Estimates for ideal, clean interfaces

a film of P63/mmc NiAs(10-11) on Fm-3m Rh(111) was studied in ML-predicted r²SCAN+rVV10, where its work of separation equals 3.52 J/m².